{"compound": "ML ZrSe2/Ni(111)", "method": "ML-r2SCAN+rVV10", "unrelaxed work of separation [J/m²]": 1.33}
{"compound": "non-crystalline Sb23Se11S66 (at.%)", "method": "an ML model of a learned potential", "density [g/cm³]": 3.53}
{"compound": "ML MoTe2/CuZn(110)", "method": "ML-r2SCAN+rVV10", "unrelaxed work of separation [J/m²]": 0.70}
{"compound": "amorphous Fe81Ti13Cu6", "method": "ML-r2SCAN", "remark": "a learned potential made the glass", "formation energy [eV/atom]": 0.09}
{"compound": "YCo3Cr4O12", "space_group": "Im-3", "system": "(110) surface", "method": "ML-r2SCAN", "ionization potential [eV]": 5.19}
{"compound": "Pm-3m SrTl(110) on Pna21 ZnSiN2(010), fit 2", "method": "ML-r2SCAN+rVV10 with HSE06 band edges", "remark": "this method failed a lab check", "electron barrier [eV]": 2.41}
{"compound": "Mn3AlPd12", "space_group": "P4/mmm", "method": "ML-r2SCAN", "plasma frequency [eV]": 4.40}
{"compound": "CdRaSiTe4", "space_group": "Ama2", "method": "ML-r2SCAN and r2SCAN+rVV10", "static permittivity": 10.2}
{"compound": "In5TlP6", "space_group": "P31m", "system": "(0001) surface", "method": "ML-r2SCAN+rVV10", "surface energy [J/m²]": 0.87}
{"compound": "Ca5SnS6", "space_group": "C2/m", "method": "ML-r2SCAN and r2SCAN+rVV10", "electronic permittivity": 5.43}
{"compound": "WSn2Se2", "space_group": "P63/mmc", "method": "ML-r2SCAN", "plasma frequency [eV]": 4.45}
{"compound": "Ca2SrO3", "space_group": "P-3m1", "system": "Sm_Sr center", "method": "ML-r2SCAN with HSE06 band edges", "remark": "further charges may be stable; 4f levels left out", "transition level above valence band (+1/0) [eV]": 4.95}
{"compound": "non-crystalline Ge45As5Se50 (at.%)", "method": "ML-r2SCAN+rVV10", "remark": "a learned potential made the glass", "density [g/cm³]": 4.70}
{"compound": "Ba3CaH2S3", "space_group": "P4/mmm", "system": "Tb on Ca's site, in the growth that favours it most", "method": "ML-r2SCAN with HSE06 band edges", "remark": "further charges may be stable", "formation energy with Fermi level in mid gap [eV]": -0.86}
{"compound": "Co5Hf2B4", "space_group": "Fmmm", "method": "ML-r2SCAN", "plasma frequency [eV]": 3.18}
{"compound": "Cu15Tm2Y3Ba6S21", "space_group": "P21/m", "system": "(101) surface", "method": "ML-r2SCAN+rVV10", "surface energy [J/m²]": 0.75}
{"compound": "Tc3Cu on amorphous ZrO2", "method": "ML-r2SCAN", "remark": "a learned potential made the glass", "unrelaxed work of separation [J/m²]": 2.15}
{"compound": "SbN5S", "space_group": "P-1", "system": "(110) surface, from the bulk band edges", "method": "ML-r2SCAN", "ionization potential [eV]": 6.24}
{"compound": "Cu3IrGe4O12", "space_group": "Im-3", "method": "ML-HSE06", "estimated band gap [eV]": 1.88}
{"compound": "BaFe2(PO4)2", "space_group": "P21/c", "system": "(001) surface", "method": "ML-r2SCAN+U", "surface energy [J/m²]": 0.66}
{"compound": "Fm-3m Ag(100) on Fm-3m Li3Sb(111)", "method": "ML-r2SCAN+rVV10 with HSE06 band edges", "remark": "this method failed a lab check", "electron barrier [eV]": 0.69}
{"compound": "amorphous Ga19S30Se32Bi19", "method": "ML-r2SCAN+rVV10", "remark": "a learned potential made the glass", "formation energy [eV/atom]": -0.40}
{"compound": "WCr2PuRb3F14", "space_group": "P-1", "method": "ML-r2SCAN+U", "bulk modulus [GPa]": 41.1}
{"compound": "IrMgAsO6", "space_group": "P-31c", "method": "ML-r2SCAN", "estimated band gap [eV]": 0.04}